## amorphous (PbO)0.36(HfO2)0.33(GeO2)0.31
ML-r²SCAN+rVV10 results
remark: a learned potential made the glass
energy of formation: -2.39 eV per atom

## amorphous Si21Ge79
ML-r²SCAN+rVV10 results
remark: a learned potential made the glass
energy of formation: 0.19 eV per atom

## amorphous Zr54B21P25 (at.%)
ML-DFT (r2SCAN) results
remark: a learned potential made the glass
energy of formation: -0.81 eV per atom

## amorphous Al0.84Ba0.16O0.755N0.443
ML-r²SCAN+rVV10 results
remark: a learned potential made the glass
energy of formation: -2.48 eV per atom

## amorphous Zr62P15Sc8Ni15
ML-DFT (r2SCAN) results
remark: a learned potential made the glass
energy of formation: -0.51 eV per atom

## amorphous (SiO2)0.659(ZrO2)0.259(Al2O3)0.081
ML-r²SCAN+rVV10 results
remark: a learned potential made the glass
energy of formation: -3.13 eV per atom

## amorphous Sr0.82Bi0.18O0.307N0.522
ML-r²SCAN+rVV10 results
remark: a learned potential made the glass
energy of formation: -1.42 eV per atom

## Fe76Ga12P12 glass (at.%)
ML-DFT (r2SCAN) results
remark: a learned potential made the glass
energy of formation: -0.06 eV per atom

## amorphous Zr56Y30Ti14 oxide
ML-r²SCAN+rVV10 results
remark: a learned potential made the glass
energy of formation: -3.70 eV per atom

## amorphous Zn57Sb22W14Al7 oxide
ML-r²SCAN+rVV10 results
remark: a learned potential made the glass
energy of formation: -1.84 eV per atom

## amorphous (Al2O3)0.709(HfO2)0.291
ML-r²SCAN+rVV10 results
remark: a learned potential made the glass
energy of formation: -3.32 eV per atom

## amorphous (P2O5)0.49(Ga2O3)0.26(In2O3)0.25
ML-r²SCAN+rVV10 results
remark: a learned potential made the glass
energy of formation: -2.24 eV per atom

## amorphous Si13Sb23Te64 (at.%)
ML-r²SCAN+rVV10 results
remark: a learned potential made the glass
energy of formation: 0.02 eV per atom

## amorphous (SnO2)0.482(SrO)0.471(Al2O3)0.047
ML-r²SCAN+rVV10 results
remark: a learned potential made the glass
energy of formation: -2.46 eV per atom

## amorphous As5Ga13Te42Se40
ML-r²SCAN+rVV10 results
remark: a learned potential made the glass
energy of formation: -0.13 eV per atom

## amorphous (ZnO)0.61(GeO2)0.27(WO3)0.12
ML-r²SCAN+rVV10 results
remark: a learned potential made the glass
energy of formation: -1.77 eV per atom

## amorphous (ZrO2)0.71(HfO2)0.16(SiO2)0.13
ML-r²SCAN+rVV10 results
remark: a learned potential made the glass
energy of formation: -3.58 eV per atom

## amorphous Al41Hf35Si24 oxynitride with 17% N
ML-r²SCAN+rVV10 results
remark: a learned potential made the glass
energy of formation: -2.96 eV per atom

## amorphous (Ta2O5)0.258(SiO2)0.411(ZrO2)0.265(P2O5)0.066
ML-r²SCAN+rVV10 results
remark: a learned potential made the glass
energy of formation: -3.05 eV per atom

## amorphous In35Al32Zn19Sn14 oxide
ML-r²SCAN+rVV10 results
remark: a learned potential made the glass
energy of formation: -2.19 eV per atom

## amorphous Hf90Te5Sn5 oxide
ML-r²SCAN+rVV10 results
remark: a learned potential made the glass
energy of formation: -3.50 eV per atom

## amorphous (In2O3)0.66(Ga2O3)0.17(Al2O3)0.09(K2O)0.08
ML-r²SCAN+rVV10 results
remark: a learned potential made the glass
energy of formation: -1.96 eV per atom

## amorphous (HfO2)0.81(Sc2O3)0.19
ML-r²SCAN+rVV10 results
remark: a learned potential made the glass
energy of formation: -3.76 eV per atom

## amorphous (CaO)0.7(SiO2)0.3
ML-r²SCAN+rVV10 results
remark: a learned potential made the glass
energy of formation: -3.24 eV per atom

## amorphous Bi47N43H10 (at.%, 2.479 g/cc)
ML-r²SCAN+rVV10 results
remark: a learned potential made the glass
energy of formation: 0.13 eV per atom

## amorphous (Bi2O3)0.217(ZrO2)0.422(TiO2)0.335(La2O3)0.025
ML-r²SCAN+rVV10 results
remark: a learned potential made the glass
energy of formation: -2.85 eV per atom

## amorphous In64Mg36 oxide
ML-r²SCAN+rVV10 results
remark: a learned potential made the glass
energy of formation: -2.10 eV per atom

## amorphous B0.64Si0.36O0.532N0.765
ML-r²SCAN+rVV10 results
remark: a learned potential made the glass
energy of formation: -1.60 eV per atom

## amorphous (TiO2)0.62(ZrO2)0.31(Nb2O5)0.07
ML-r²SCAN+rVV10 results
remark: a learned potential made the glass
energy of formation: -3.35 eV per atom

## In76Sn24 glass (at.%)
ML-r²SCAN+rVV10 results
remark: a learned potential made the glass
energy of formation: 0.01 eV per atom

## amorphous B0.74Si0.26O0.956N0.45
ML-r²SCAN+rVV10 results
remark: a learned potential made the glass
energy of formation: -2.03 eV per atom

## amorphous Ta75Y15B10 at 2.081 g/cm³
ML-r²SCAN+rVV10 results
remark: a learned potential made the glass
energy of formation: 0.26 eV per atom